Machine-learning estimates, not calculations

La (0001) [P63/mmc]/Tb (0001) [P63/mmc]; surrogate r²SCAN+rVV10; interface separation energy: 1.9 J/m²
Na(110) on Nb-ended NbB2(0001) (aluminium diboride structure); surrogate r²SCAN+rVV10 (remark: this method has passed no lab check, and failed one on pairs that react); work of interfacial separation per unit area: 1.3 J/m²
Cmcm YGe3(010) on I41/amd BaCu2O2(001); surrogate r²SCAN+rVV10 (remark: this method failed a lab check: work of separation); interface separation energy: 2.5 J/m²
Pm-3n V3Sb(100) on Fm-3m ScN(100); surrogate r²SCAN+rVV10 (remark: this method failed a lab check: work of separation); interface separation energy: 2.1 J/m²
YPt3 (110) [Pm-3m]/NbTe2 (20-1) [C2/m]; surrogate r²SCAN+rVV10; interface separation energy: 1.9 J/m²
Ca (111) [Fm-3m]/LaMg3 (111) [Fm-3m]; surrogate r²SCAN+rVV10; interface separation energy: 1.3 J/m²
CaAg (001) [Cmcm]/Si (100) [Fd-3m]; surrogate r²SCAN+rVV10 (remark: this method failed a lab check: work of separation); interface separation energy: 2.3 J/m²
Pd2B (010) [Pnnm]/SrCaSi (101) [Pnma]; surrogate r²SCAN+rVV10 (remark: this method failed a lab check: work of separation); interface separation energy: 2.4 J/m²
Co2MnAl (100) [Fm-3m]/MoO2 (010) [P21/c]; surrogate r²SCAN+rVV10; interface separation energy: 2.9 J/m²
ErMg (111) [Pm-3m]/W (110) [Im-3m]; surrogate r²SCAN+rVV10; interface separation energy: 3.3 J/m²
Pmc21 ScAlN2(100) [wurtzite (11-20)] on P63mc AlN(10-10); surrogate r²SCAN+rVV10; interface separation energy: 2.1 J/m²
Pm-3m Po(100) on Cmcm Al2TiO5(011); surrogate r²SCAN+rVV10 (remark: this method failed a lab check: work of separation); interface separation energy: 0.3 J/m²